Learned estimates of DFT results for materials that may not exist (not first-principles results):

ML-r2SCAN meta-GGA predicts that AtO<sub>8</sub>RbS<sub>2</sub> (100) (C2/m, #12) has an IP of 7.7 eV.
ML-r2SCAN+rVV10 predicts that As<sub>2</sub>S<sub>4</sub>Si (0001) (R-3m, #166) has an IP of 5.6 eV.
ML-r2SCAN meta-GGA gives the (100) surface of AgI (F-43m) an IP of 6.1 eV.
ML-r2SCAN+rVV10 predicts that K<sub>3</sub>La<sub>2</sub>Rb<sub>2</sub>Sc<sub>3</sub>Se<sub>10</sub> (11-1) (C2/c, #15) has an IP of 4.6 eV.
ML-r2SCAN+rVV10 gives O<sub>8</sub>SiTi<sub>3</sub> (100) (P-4m2, #115) an IP of 7.6 eV.
ML-r2SCAN+rVV10 gives the (001) surface of InGaF4 (Pnma) an IP of 5.5 eV.
ML-r2SCAN meta-GGA predicts that Cs<sub>2</sub>O<sub>6</sub>TeTi (311) (Fm-3m, #225) has an IP of 4.6 eV.
ML-r2SCAN+rVV10 gives In<sub>2</sub>Mg<sub>3</sub>P<sub>4</sub> (100) (C2/c, #15) an IP of 4.7 eV.
ML-r2SCAN+U gives H<sub>4</sub>N<sub>2</sub>O<sub>3</sub>W (10-10) (P3<sub>2</sub>21, #154) an IP of 7.1 eV.
ML-r2SCAN+U+rVV10 gives the (10-2) surface of NiTiF6 (P21/c) an IP of 9.2 eV.
ML-r2SCAN+rVV10 predicts that InSbSe (001) (Pnma, #62) has an IP of 5.5 eV.
ML-DFT (PBEsol) predicts that the (210) surface of Ti5O4N4 (Pmc21) has an IP of 5.9 eV.
ML-r2SCAN+U predicts that the (11-20) surface of ZnMgSi2O6 (P63/mmc) has an IP of 7.3 eV.
ML-r2SCAN meta-GGA predicts that the (001) surface of LiMnP3O9 (P212121) has an IP of 6.2 eV.
ML-r2SCAN+U gives CrO<sub>8</sub>SbV (010) (C222<sub>1</sub>, #20) an IP of 8.6 eV.
ML-r2SCAN meta-GGA predicts that Ca<sub>2</sub>Ge (111) (Fm-3m, #225) has an IP of 2.8 eV.
ML-r2SCAN+rVV10 gives the (010) surface of RbAg2I3 (Cmcm) an IP of 5.8 eV.
ML-r2SCAN+rVV10 gives Bi<sub>2</sub>Sr<sub>2</sub>Zn (110) (Pbcm, #57) an IP of 3.4 eV.
ML-r2SCAN meta-GGA predicts that FGdO<sub>4</sub>Sc<sub>2</sub> (102) (P2<sub>1</sub>/c, #14) has an IP of 6.0 eV.
ML-r2SCAN meta-GGA predicts that Na<sub>2</sub>O<sub>2</sub> (011) (Immm, #71) has an IP of 2.7 eV.
ML-r2SCAN+rVV10 predicts that S<sub>3</sub>SeSnZr (110) (Pmn2<sub>1</sub>, #31) has an IP of 6.3 eV.
ML-r2SCAN meta-GGA gives MnO<sub>15</sub>P<sub>3</sub>Sb<sub>2</sub>Sr (11-3) (P1, #1) an IP of 7.3 eV.
ML-DFT (PBEsol) gives AgIn<sub>2</sub>MgO<sub>12</sub>V<sub>3</sub> (110) (C2/c, #15) an IP of 6.5 eV.
ML-r2SCAN+rVV10 predicts that the (01-13) surface of KRbAlH4Au (P3m1) has an IP of 4.0 eV.
ML-r2SCAN+rVV10 gives the (20-1) surface of Sr9Bi2Te6 (C2/m) an IP of 3.7 eV.
ML-r2SCAN meta-GGA gives Bi<sub>9</sub>O<sub>16</sub>V (100) (P-4, #81) an IP of 5.4 eV.
ML-r2SCAN meta-GGA predicts that CaCuSScTe<sub>2</sub> (131) (Cmcm, #63) has an IP of 4.6 eV.
ML-r2SCAN+rVV10 predicts that CsRbTe (001) (P4/nmm, #129) has an IP of 3.1 eV.
ML-r2SCAN meta-GGA predicts that the (10-2) surface of BeP2N4 (P21/m) has an IP of 6.3 eV.
ML-r2SCAN+rVV10 gives the (01-13) surface of AlSiCN (P3m1) an IP of 5.2 eV.
ML-r2SCAN meta-GGA gives the (010) surface of SrSc2F8 (C2/m) an IP of 9.1 eV.
ML-r2SCAN meta-GGA gives BrGdO<sub>4</sub> (011) (P2<sub>1</sub>2<sub>1</sub>2, #18) an IP of 6.9 eV.